# ML estimates for materials that may not exist (not calculations)

Crystal, Space group, Method, Optical refractive index
SrFe₂O₄, "Cmc2₁, no. 36", ML-r2SCAN+U and HSE06, 2.0